# Learned estimates of DFT results for real and hypothetical materials

| formula | space group | functional | CBM effective mass [m_0] |
|---|---|---|---|
| cubic potassium yttrium fluoride K3YF6 | Fm-3m, no. 225 | ML-r2SCAN+U | 0.59 |
| Ba3USb4 | Fmm2 | ML-r²SCAN | 5.3 |
| orthorhombic InHCuN7 | P212121, no. 19 | ML-r2SCAN+rVV10 | 2.33 |
| Rb3Ca2NiF9 | P-3m1 | ML-r2SCAN+U | 29 |
| monoclinic barium bismuth copper phosphide Ba6Bi2CuP | C2/c, no. 15 | ML-r2SCAN+rVV10 | 0.42 |
| orthorhombic Rb2In3Ni3BiTe10 | Fmmm, no. 69 | ML-r2SCAN+rVV10 | 0.53 |
| tetragonal strontium yttrium oxide Sr2Y2O5 | P4/mmm, no. 123 | ML-r²SCAN | 0.55 |
| rhombohedral Hf-Ni-Ga-Bi compound Hf2Ni2GaBi | R-3, no. 148 | ML-r²SCAN | 0.75 |